Approximate values from a learned model (not simulated directly).

ML-hybrid DFT (HSE06) run on amorphous Si0.56Al0.25Y0.19O1.65N0.087 (remark: a learned potential made the glass) finished: predicted bandgap energy with band tails included = 5.21 eV
ML-hybrid DFT (HSE06) run on amorphous Sc39Se36Ta25 oxide (remark: a learned potential made the glass) finished: predicted bandgap energy with band tails included = 4.58 eV
ML-r2SCAN+rVV10 with HSE06 band edges run on Pm-3m HoTl(100) on Fm-3m Li3Sb(100) (remark: this method failed a lab check; 4f levels left out) finished: Ec − EF at the interface = 0.30 eV
ML-r2SCAN+rVV10 run on NbSr2 [I4/mcm, No. 140] finished: formation energy per atom = 0.26 eV/atom
ML-r2SCAN+U run on AgMoO8Sb2 [R3m, No. 160] finished: hole mass = 4.8 mₑ
ML-DFT (r2SCAN) run on Ag15Mg2Pd3Y15 [P21/m, No. 11] finished: plasma energy ħω_p = 2.52 eV
ML-DFT (r2SCAN) run on SrGd2SnMo3O15 [C2/c] finished: modulus of elasticity in shear = 37.7 GPa
ML-r2SCAN+rVV10 run on As3La8PdTe4 [R-3m, No. 166] finished: plasma energy ħω_p = 1.97 eV
ML-r2SCAN+rVV10 run on hexagonal MoTe2 (0001)/cubic InP (111)B interface, lattice match 2 (remark: this method failed a lab check) finished: W_sep = 0.39 J/m^2
ML-DFT (r2SCAN) run on AsFLaRu(112) surface [I-42m, No. 121] finished: work function Φ = 3.30 eV
ML-DFT (r2SCAN) run on amorphous Si91Zr9 oxynitride with 42% N (remark: a learned potential made the glass) finished: static relative permittivity εr = 6.86
ML-r2SCAN+rVV10 with HSE06 band edges run on Nb2PS10 [P21212, No. 18], N replacing S (N(S)) (remark: further charges may be stable) finished: charge-state transition level (0/-) referenced to the VBM = 0.94 eV
ML-r2SCAN+rVV10 run on rhombohedral BaTiF6 (11-20)/tetragonal La2O2Te (103) interface (remark: this method failed a lab check) finished: W_sep = 0.59 J/m^2
ML-r2SCAN+rVV10 run on InRh4Se8 [F-43m, No. 216] (remark: without LO-TO splitting) finished: maximum zone-center phonon frequency (no LO-TO splitting) = 260 cm^-1
ML-r2SCAN+U+rVV10 run on O12P3SbTi [R-3, No. 148] finished: modulus of elasticity in shear = 49 GPa
ML-DFT (r2SCAN) run on ordered Tl2Ge0.5Si0.5Se3 [P1, No. 1] finished: formation energy per atom = -0.49 eV/atom
ML-r2SCAN and HSE06 run on Ag2Cr4HgS8 [R-3m, No. 166] finished: static dielectric constant ε0 = 12.3
ML-r2SCAN with HSE06 band edges run on lanthanum orthoferrite [Pnma, No. 62], Pd replacing Fe (Pd(Fe)), in the growth environment that most promotes this defect (remark: further charges may be stable) finished: defect formation energy at mid-gap = 0.95 eV
ML-r2SCAN+rVV10 run on monolayer Bi2Se3 on TiTe2 finished: Wad (unrelaxed) = 0.25 J/m^2
an ML model of a dielectric-dependent hybrid with spin–orbit coupling run on BaHf0.5Ge0.5O3–SrZrO3 heterointerface, (001) orientation, at the in-plane lattice constant of BaSnO3 (remark: this method failed a lab check) finished: valence band offset (first layer relative to the second layer) = 0.27 eV
ML-HSE06 with spin–orbit coupling run on Zn0.0625Mg0.9375S/AlP on ZnSe(001) (remark: this method failed a lab check) finished: valence band offset (first layer relative to the second layer) = -1.71 eV
ML-DFT (r2SCAN) run on yttrium niobate [C2/c, No. 15] finished: modulus of elasticity in shear = 66 GPa
ML-DFT (r2SCAN) run on AcAtBi2O4 [P4/mmm, No. 123] finished: predicted band gap = 1.06 eV
ML-DFT (r2SCAN) run on Cs2Na3O6Re [Pnn2, No. 34] finished: CBM effective mass = 2.59 mₑ